Properties predicted by machine learning

[ML-DFT (r2SCAN)] Ni4Ti6Sb (P4/mmm): predicted band gap = 0.00 eV
[ML-r²SCAN+rVV10] Ga(111) (Cmce) on top of SmRh(110) (Pm-3m), coincidence cell 3 (remark: this method failed a lab check): work of separation = 2.47 J/m²
[ML-r²SCAN+rVV10] Ge–As–Sb–Te glass (23 at.% Ge, 17 at.% As, 9 at.% Sb and 51 at.% Te) (remark: a learned potential made the glass): density = 5.43 g/cm³
[ML-r²SCAN+rVV10] amorphous Mg51Sr34B15 oxynitride with 5% N (remark: a learned potential made the glass): density = 3.58 g/cm³
[ML-r²SCAN+rVV10] SnGeZnOx glass (Sn:Ge:Zn = 64:22:14) (remark: a learned potential made the glass): Young's modulus = 111 GPa
[ML-DFT (r2SCAN)] B3ZnO (Pm-3m): plasma frequency = 6.11 eV
[ML-OFR2] VFe2W9 (Immm): predicted band gap = 0.00 eV
[ML-r²SCAN+rVV10] monolayer PtS2 on Zn(10-10): unrelaxed work of separation = 0.51 J/m²
[ML-RPBE] (301) Zr4Ag5 surface (I4/mmm): adsorption energy of N by RPBE = -2.29 eV
[ML-r²SCAN with hybrid band edges] a-Hf0.9Al0.1O1.19N0.51 on top of MoSe2 monolayer (remark: a learned potential made the glass; this method failed a lab check): electron barrier = 1.56 eV
[ML-DFT (r2SCAN)] scandium gallium aluminum oxide glass (Sc0.45Ga0.28Al0.27O1.5) (remark: a learned potential made the glass): static dielectric constant = 14.2
[ML-DFT (r2SCAN)] Fe6WO12 (R-3), Fe–W exchange defect, charge: 0: energy to exchange two nearby atoms = 1.47 eV